Formula; Space group; Case; Functional; Remark; Result
Cu₃O₄; #223; -; ML-r2SCAN+U; without LO-TO splitting; highest Γ-point phonon frequency 632 cm-1
Pnma TiB(001) on Fm-3m Rh(100); -; -; ML-r2SCAN+rVV10; this method failed a lab check; work of separation W_sep 5.67 J m⁻²
ordered Mg₀.₈Hg₀.₂O; #12; -; ML-r2SCAN; -; static k value 16.3
AgYS₂; #74; V_Y; ML-r2SCAN+rVV10 with HSE06 band edges; further charges may be stable; acceptor ionization energy (0/−) 0.10 eV
amorphous Nb₁₆.₂Ti₁₄.₄O₆₉.₄; -; -; ML-r2SCAN+rVV10; a learned potential made the glass; density ρ 4.22 g/cm^3
crystalline AlTa/amorphous HfSiO₄ interface; -; -; ML-r2SCAN; a learned potential made the glass; rigid work of separation 1.83 J m⁻²
Bi₃Sr₅N; #42; -; ML-r2SCAN+rVV10; -; E_f -1.01 eV per atom
Al₆Zn₄O₁₃(110) slab; #217; from the bulk band edges; ML-r2SCAN; -; ionization potential (IP) 7.58 eV
Mg2SiO4; Cmc21; -; ML-r2SCAN0; without LO-TO splitting; highest Γ-point phonon frequency 879 cm-1
Pd₈Ir₃Zn₁₀Ti₁₀(021) slab; #63; -; ML-r2SCAN; -; r2SCAN-calculated fluorine adsorption energy ΔE_F -2.35 eV
GaK₃Se₃(0001) slab; #176; -; ML-r2SCAN; -; ionization potential (IP) 4.71 eV
Pd₂VNb(101) slab; #123; -; ML-r2SCAN; -; WF 4.27 eV
Pb(100)/monolayer Bi₂Te₃; -; -; ML-r2SCAN+rVV10; -; unrelaxed W_sep 0.39 J m⁻²
InAsP (81.25% P)–HgCdSe (37.5% Hg) heterointerface (substrate: InAs₀.₅P₀.₅(001)); -; -; ML-HSE06+SOC; this method failed a lab check; valence band offset (first layer relative to the second layer) 0.12 eV
GaAg₂BO₄; #2; C_O; ML-HSE06; further charges may be stable; acceptor ionization energy (0/−) 1.64 eV
KTaO₃–SrSnO₃ heterointerface (substrate: PbSnO₃(001)); -; -; an ML model of a dielectric-dependent hybrid+SOC; this method failed a lab check; conduction band offset (second layer relative to the first layer) 0.05 eV